Compound & Symmetry & Method & Estimated E$_g$ (direct) [eV] \\
\hline
NaAlSi2As4 & I-43m & ML-HSE06 & 1.5 \\
cubic LiLa$_2$SnSbPt$_2$ & F-43m & ML-r2SCAN & 0.7 \\
rhombohedral ScCrO$_3$ (scandium chromite) & R-3 & ML-HSE06 & 4.8 \\
orthorhombic Sr$_2$MgS$_3$ (strontium magnesium sulfide) & Pnma & ML-HSE06 & 3.6 \\
monoclinic Sc(CN$_2$)F & Cc & ML-HSE06 & 4.2 \\
monoclinic K$_3$Sb$_2$AsP$_6$ & C2/m & ML-r2SCAN+rVV10 & 1.2 \\
cubic Ga$_5$Sb$_3$O$_{12}$ & Ia-3d & ML-r2SCAN & 3.4 \\
Ni7SnO16 & P-3m1 & ML-r2SCAN & 1.2 \\